Estimates for ideal, clean interfaces

Zn(0001) on Nb2O5(100) (B-type pentoxide structure); ML-estimated r2SCAN+rVV10 (remark: this method failed a lab check: a work of adhesion's change between two substrates); work of separation: 0.6 J/m²
film of rhombohedral RbNdS₂(101̄4) on hexagonal SrAgP(101̄4); ML-estimated r2SCAN+rVV10; work of separation: 0.8 J/m²